All results below come from a machine-learned surrogate that estimates what the named method would give; none is a calculation or measurement. Some random noise has been added.

In the case of a pair of adjacent defects in 1L MoSe2 comprising an added palladium atom on top of the layer and a single manganese adatom, the neutral binding energy (referenced to the two isolated neutral defects, positive if pairing is favoured) from ML-estimated HSE06 is 1.7 eV.
For an interstitial zirconium atom at the interface of Be (hcp) on Si(110) (remark: an idealized interface), we find the ML-estimated r2SCAN interface segregation energy to be about -2.6 eV.
Using ML-estimated r2SCAN+rVV10, we find that the film-substrate work of separation (including relaxation, with the impurity remaining on the surface where it is more stable) for an interface holding manganese impurities at 6.0e14 cm⁻² between TiN(001) and CaF2(110) (fluorite structure) (remark: this method failed a lab check: a work of adhesion's change between two substrates) is 1.0 J/m^2.
Evaluating the binding energy (energy released on pairing) for neutral pair from neutral constituents for a Mg_Si-Sn_Ge pair in zinc-blende SiGe (ordered arrangement of the alloy atoms) with ML-estimated HSE06 gives 0.08 eV.
According to ML-estimated HSE06, the E_bind (energy released on pairing) for neutral pair from neutral constituents for Cu on N's site next to Re on N's site in Si2N2O (Cmc21) equals 1.34 eV.
For phosphorus occupying one Si site sitting between the ScIn3 film and the Si(001) surface (remark: an idealized interface), the interfacial segregation energy at the ML-estimated r2SCAN level of theory is about -0.6 eV.
The ML-estimated HSE06 pairing energy for neutral pair from neutral constituents (energy cost of separating the pair) for a defect pair of interstitial W and a substitutional H atom in Si-I is about 2.88 eV.
For B on Si's site next to Mn on N's site in Si2N2O (Cmc21), the ML-estimated HSE06 binding energy of the complex (neutral defects, positive = bound) is 2.43 eV.
In this work, the interfacial segregation energy for an interstitial sodium atom at the buried interface of a-HfSiO4-covered Si(001) (remark: an idealized interface; a learned potential made the glass) at the ML-estimated r2SCAN level is -3.4 eV.
Within ML-estimated r2SCAN, the segregation energy per atom (most stable interface position minus a position inside the semiconductor) for substitutional arsenic on the Si site at the a-TiO2/Si(001) interface (remark: an idealized interface; a learned potential made the glass) comes to about -0.69 eV.
For the E_bind for neutral defects (energy released on pairing) of Ge on N's site next to interstitial O in Si2N2O (Cmc21), ML-estimated HSE06 yields 1.9 eV.
Result for RuAl(110) deposited over chlorine at a coverage of 1/2 ML on CaF2(110) (fluorite structure) (remark: not checked against measurements), ML-estimated r2SCAN level, relaxed interfacial work of separation: 0.0 J/m^2.
The binding energy (positive if they attract) (between neutral defects) that ML-estimated HSE06 assigns to the complex formed by O on a lattice site and interstitial Ta in diamond-cubic Ge is 3.37 eV.
With the ML-estimated HSE06 functional, the binding energy (positive if they attract) (between neutral defects) for interstitial Au next to interstitial Zn in tetragonal SrTiO3 (I4/mcm) works out to 2.1 eV.
For Sn(100) on Si-terminated Ti3SiC2(0001) (312 MAX structure) with nitrogen at a dose of 1.1e15 cm^-2 where the two meet (remark: this method has passed no lab check, and failed one on pairs that react), the ML-estimated r2SCAN+rVV10 relaxed work of separation (impurity left on the energetically preferred surface) is about 0.5 J/m^2.
